crystal & symmetry & functional & result \\
\hline
Zn-Mn-Ga compound ZnMnGa$_4$ & No. 12 & ML-r²SCAN & daylight through a 10 nm film 11 % \\
tin neptunium oxide (SnNp$_2$O$_6$) & No. 136 & ML-r²SCAN & Young's modulus 171 GPa \\
NbAs$_2$(10-1) (C2/m) grown on LaSe(100) (Fm-3m), lattice match 2 & - & ML-r²SCAN+rVV10 & contact potential 2.8 eV \\
(GaH$_4$)$_2$CdNi(SCGa)$_6$ & No. 14 & ML-r²SCAN+rVV10 & density 3.7 g/cm³ \\
BaRh2Ni & R3m & ML-r²SCAN & universal anisotropy index 7 \\
Tm4AuPt3 & Pmm2 & ML-r²SCAN & colour CIELAB (L*) 73 \\
hafnium lanthanum indium nitride (Hf$_2$LaInN) & No. 123 & ML-r²SCAN & lowest plasma frequency 3.5 eV \\
Y2Ni3AgIn4 & P-4m2 & ML-r²SCAN & reflectance (450 nm) 45 % \\